Estimates, from a fitted model

By comparison, the ML-estimated highest optical phonon frequency of CLiNS [No. 62] is 2100 cm⁻¹.

The ML-estimated highest optical mode frequency of AgF₈LiY₂ is roughly 64.9 meV.

Answer: the room-temperature ML-estimated highest zone-centre phonon frequency of CuF is 7.52 THz.

The ML-estimated highest phonon frequency of Gd₁.₉Y₀.₁O₃ has a value of 630 cm^-1.

IIRC the ML-estimated highest zone-center phonon frequency of KNaCoC2 is around 1700 cm⁻¹.

In the case of Ba3Se2F4, the room-temperature ML-estimated highest phonon frequency is 11 THz.

The room-temperature ML-estimated highest phonon frequency of TlO2 comes to 18 THz.

Reminder to self: ML-estimated highest Γ-point phonon frequency of I41/a AsH4IO4 = 84 THz.

Working with Bi₂MgO₄? Remember its ML-estimated highest optical mode frequency is 561 cm⁻¹.